Machine-learning estimates, not calculations

When NbN(10-11) [P-6m2] on top of NiAl(110) [Pm-3m] is calculated with ML-estimated r2SCAN+rVV10, the work of separation is 3.34 J/m². We ran ML-estimated r2SCAN+rVV10 on Cu(001) on Y₂O₃(110) (remark: this method failed a lab check: a work of adhesion's change between two substrates) and found that its work of separation is 1.19 J/m². When Ba₂ZrS₄(001) [I4/mmm] on top of KCl(100) [Fm-3m] is calculated with ML-estimated r2SCAN+rVV10, the work of separation is 0.29 J/m². We ran ML-estimated r2SCAN+rVV10 on SnF₃(100) [Fm-3m] on top of CuRhO₂(01-12) [R-3m] and found that its work of separation is 0.69 J/m². When Fm-3m ZrN(100) on Pm-3m TiRe(100) is calculated with ML-estimated r2SCAN+rVV10, the work of separation is 6.36 J/m². We ran ML-estimated r2SCAN+rVV10 on F-43m CuCl(110) on I41/amd TiO2(101) and found that its work of separation is 0.69 J/m². When TaB(010) [Cmcm] on top of KNdS₂(0001) [R-3m] is calculated with ML-estimated r2SCAN+rVV10 (remark: this method failed a lab check: work of separation), the work of separation is 0.66 J/m². We ran ML-estimated r2SCAN+rVV10 on Fd-3m ScNi2(111) on Fm-3m Co2FeAl(100) and found that its work of separation is 3.99 J/m². When Ir(001) on YSi(111) is calculated with ML-estimated r2SCAN+rVV10 (remark: this method has passed no lab check, and failed one on pairs that react), the work of separation is 4.49 J/m². When P63/mmc Zr(0001) on Pm-3m BaZrO3(110) is calculated with ML-estimated r2SCAN+rVV10 (remark: this method failed a lab check: work of separation), the work of separation is 2.05 J/m². We ran ML-estimated r2SCAN+rVV10 on LiPd(10-11) [P-6m2] on top of ThTe(110) [Pm-3m] and found that its work of separation is 1.89 J/m². We ran ML-estimated r2SCAN+rVV10 on Os(0001) on TaSi₂(0001) (remark: this method has passed no lab check, and failed one on pairs that react) and found that its work of separation is 4.79 J/m². We ran ML-estimated r2SCAN+rVV10 on PrHg(110) [Pm-3m] on top of LaMg(100) [Pm-3m] and found that its work of separation is 1.61 J/m². We ran ML-estimated r2SCAN+rVV10 on NdCd(100) [Pm-3m] on top of Ni₃Sn₄(001) [C2/m] and found that its work of separation is 2.61 J/m². When TbZn(111) [Pm-3m] on top of Sb₂Te₂Se(0001) [R-3m] is calculated with ML-estimated r2SCAN+rVV10 (remark: this method failed a lab check: work of separation), the work of separation is 2.34 J/m². We ran ML-estimated r2SCAN+rVV10 on I4/m Nb4N5(100) on P-421m BaS3(100) (remark: this method failed a lab check: work of separation) and found that its work of separation is 2.35 J/m².